Rough figures, taken from calculations and perturbed at random.

At the approximate r²SCAN level, the donor level (0/+) above E_v for interstitial F in alpha-quartz SiO2 (P3221) (remark: F_i(+1) can rearrange into a lower defect; F_i can rearrange into a lower defect) is about -0.2 eV.
Approximate HSE06 predicts the transition level (2-/0) above E_v for the (Sn_Hf + Sn_Hf) complex in m-HfO2 to be 4.7 eV.
Based on approximate r²SCAN, the transition level (2-/0) above E_v for the (Lu_Hf + La_Hf) complex in monoclinic HfO2 (remark: the host may rearrange around La_Hf–Lu_Hf(0)) is estimated at about 0.67 eV.
Next is La on Zr's site next to Mg on Zr's site in monoclinic ZrO2 (P21/c) (remark: the host may rearrange around La_Zr–Mg_Zr(-1)), where approximate HSE06 puts the transition level (3-/-) above E_v at about 1.79 eV.
For a system consisting of N on Se's site next to a vacancy of Se in 2H-WSe2 (P63/mmc) (remark: N_Se–v_Se(-2) has its parts in two layers), the approximate HSE06 double acceptor level (2-/-) above E_v is 0.68 eV.
Property: double acceptor level (2-/-) above E_v; system: the (V_Si + V_Si) complex in Si; approximate HSE06 value: about 0.8 eV.
With the approximate r²SCAN functional, the double donor level (+/2+) above E_v for the (H_i + La_Hf) complex in hafnium oxide (HfO2) (Pca2_1, no. 29) (remark: the host may rearrange around La_Hf–H_i(+2)) works out to -0.40 eV.
Modelling the (Sr_Hf + Al_Hf) complex in hafnium zirconium oxide (HfZrO4) (Pc, no. 7, an ordered alloy) (remark: the host may rearrange around Al_Hf–Sr_Hf(0); the host may rearrange around Al_Hf–Sr_Hf(-1)) with approximate HSE06, one finds that the acceptor ionization energy (-/0) is about 0.7 eV.
The approximate PBE0 data give the acceptor ionization energy (-/0) for B on Al's site next to a vacancy of Al in wurtzite AlN (P63mc) (remark: B_Al–v_Al can rearrange into a lower defect) as 1.68 eV.
Density functional theory with approximate HSE06 puts the transition level (+/3+) above E_v for the (V_O + F_O) complex in alpha-SnO (P4/nmm, no. 129) at 0.17 eV.
Approximate r²SCAN triple donor level (2+/3+) above E_v for the (S_O + C_O) complex in alpha-quartz SiO2 (P3_221, no. 154) (remark: C_O–S_O(+3) may not be converged; the host may rearrange around C_O–S_O(+2)): about -0.48 eV.
